Ni5Sb2S (I4/mmm, no. 139) / ML-HSE06 / estimated energy band gap: 0.00 eV